* monoclinic strontium aluminum oxide (Sr3Al2O6) in C2/m, #12, (1 1 0) slab, from the bulk band edges: ML-r2SCAN ionisation energy 4.19 eV
* tetragonal Be4 Ca2 Ge2 O13 Zn3 in P-42_1m, #113, Ca-on-Ge antisite: ML-r²SCAN with HSE06 band edges (remark: further charges may be stable) charge-state transition level (−1/0) referenced to the VBM 1.54 eV